Surrogate-model predictions

We ran estimated r2SCAN+rVV10 on Fm-3m Na2O(111) on I4/m Ga2Te5(100) and found that its separation work is 0.29 J/m².

We ran estimated r2SCAN+rVV10 on the L12 CuAu$_{3}$ (100)/cubic Sc$_{3}$InN (100) interface and found that its separation work is 3.01 J/m².

We ran estimated r2SCAN+rVV10 on the hexagonal PdTe (0001)/cubic Nb$_{3}$Ge (111) interface and found that its separation work is 3.46 J/m².

We ran estimated r2SCAN+rVV10 on the orthorhombic PtGe$_{2}$ (110)/trigonal TiSe$_{2}$ (0001) interface and found that its separation work is 0.45 J/m².